Estimates, from a fitted model

For each compound: ML-estimated volume per atom [Å^3]; ML-estimated melting temperature [K]; ML-estimated Debye temperature [K]; ML-estimated bulk modulus K [GPa]
In6Rh7I4 (Im-3m): 22.1, 1100, 190, 62
CaCdS2O6: 14.18, 1000, 320, 45.5
CuIr2As2O9: 12.00, 1300, 350, 108
Sr3AsS4Cl: 25.8, 1400, 260, 39.5
C8K8Br2N2O3: 21.3, 830, 220, 19.6
Cs2GeAg2S4: 28.2, 1000, 170, 21.5
Zr3Cu0.06O0.94Sb0.91: 18.15, 2100, 300, 145
Rb8InC10Br3O2: 25.3, 920, 160, 19.5